Estimates, from a fitted model

# ML-estimated volume per atom [Å³]
Ba$_{4}$Nd$_{4}$Cu$_{3}$IrO$_{15}$ = 14.6
ScCrCu = 15.8
K$_{2}$CrCoH$_{7}$ = 12.5
Rb$_{2}$LaNb$_{2}$BrO$_{7}$ = 17.6
Ti2Sr3 = 37
InCuVO5 = 12.5
Rb$_{2}$Sr$_{4}$Se$_{4}$S = 33
Ga$_{2}$SeSb = 26
H$_{6}$PN$_{2}$F$_{5}$ (Pnma) = 9.4
LaMg$_{2}$Ni$_{0.95}$Rh$_{0.05}$H$_{7}$ = 9.9
BaFe$_{3}$Pd = 18.5
Cs$_{2}$NbF$_{7}$ (P2$_{1}$/c) = 19.3
MgCr$_{8}$ = 12.9
Tb$_{6}$BiBr$_{10}$ = 31
Ba$_{3}$Zn$_{10}$O$_{17}$ (R$\bar{3}$m) = 12.8
Cs2SbO3F = 21